# Predictions of a model fitted to DFT for real and hypothetical materials (not calculations)

TaBa2CsO5 (space group Immm)
functional: ML-r2SCAN+U shifted to the HSE06 gap
estimated optical absorption onset relative to E_g: 0.42 eV

Y3In2Sb3O14 (space group C2/m)
functional: ML-r2SCAN+U shifted to the HSE06 gap
estimated optical absorption onset relative to E_g: 0.61 eV

W4BiNbCa2O16 (space group P1)
functional: ML-r2SCAN shifted to the HSE06 gap
estimated optical absorption onset relative to E_g: 0.16 eV

Ag2NaFrGe2H12 (space group P-4)
functional: ML-r2SCAN shifted to the HSE06 gap
estimated optical absorption onset relative to E_g: 0.38 eV

ScHgNaF6 (space group P312)
functional: ML-r2SCAN shifted to the HSE06 gap
estimated optical absorption onset relative to E_g: 0.59 eV

NbTa11GaBi3O36 (space group C2/c)
functional: ML-r2SCAN shifted to the HSE06 gap
estimated optical absorption onset relative to E_g: 0.24 eV

GaLi2O2F (space group Pmmn)
functional: ML-r2SCAN shifted to the HSE06 gap
estimated optical absorption onset relative to E_g: 0.22 eV

Ce2GaRbO6 (space group C2/c)
functional: ML-r2SCAN shifted to the HSE06 gap
estimated optical absorption onset relative to E_g: 0.09 eV

K6HF5 (space group C2/m)
functional: ML-r2SCAN shifted to the HSE06 gap
estimated optical absorption onset relative to E_g: 0.14 eV

Bi2PdCs2 (space group Cmcm)
functional: ML-r2SCAN+rVV10 shifted to the HSE06 gap
estimated optical absorption onset relative to E_g: 0.24 eV

Li3IrF6 (space group P21/c)
functional: ML-r2SCAN shifted to the HSE06 gap
estimated optical absorption onset relative to E_g: 0.16 eV

Rh2MnSe4 (space group Fd-3m)
functional: ML-r2SCAN shifted to the HSE06 gap
estimated optical absorption onset relative to E_g: 0.28 eV